Approximate values from a learned model for known or invented materials (not calculations).

ZrHfPu8O20 (R-3m); ML-r2SCAN shifted to the HSE06 gap; onset of direct absorption at 1 per μm: 2.81 eV
LiCe2PdO6 (R3); ML-r2SCAN shifted to the HSE06 gap; onset of direct absorption at 1 per μm: 2.18 eV
NaIn2NpCl6 (C2/m); ML-r2SCAN+rVV10 shifted to the HSE06 gap; onset of direct absorption at 1 per μm: 3.56 eV
Fe2TiP9O24 (Pnna); ML-r2SCAN+U shifted to the HSE06 gap; onset of direct absorption at 1 per μm: 2.88 eV